Machine-learning estimates, not calculations

Formula; Method; Ideal work of separation [J/m²]
Fm-3m CoSi2 (111) on Cmcm BaPd (111); ML-estimated r2SCAN+rVV10; 2.03
P-6m2 MoP (0001) on P6422 TaSi2 (0001); ML-estimated r2SCAN+rVV10; 5.19